| crystal | space group | theory | static relative permittivity |
|---|---|---|---|
| rhombohedral Mg3PN | R-3c, No. 167 | ML-r²SCANh | 22.5 |
| orthorhombic Sc6InBiS12 | Fdd2, No. 43 | ML-r²SCAN and r²SCAN+rVV10 | 23.1 |
| monoclinic PbCuCoF6 | C2, No. 5 | ML-r²SCAN+U and HSE06 | 13.0 |
| monoclinic La2Al2B4AsO14 | Pc, No. 7 | ML-r2SCAN meta-GGA | 12.9 |
| orthorhombic BaPu2SnS6 | Pmn2_1, No. 31 | ML-HSEsol | 18.8 |
| orthorhombic ScAl4P5 | Cmc2_1, No. 36 | ML-r2SCAN meta-GGA | 11.0 |
| rhombohedral Ta3AsNb6O24 | R3, No. 146 | ML-r2SCAN meta-GGA | 47.1 |
| triclinic BeAl2TeSe3 | P1, No. 1 | ML-r²SCAN and r²SCAN+rVV10 | 8.4 |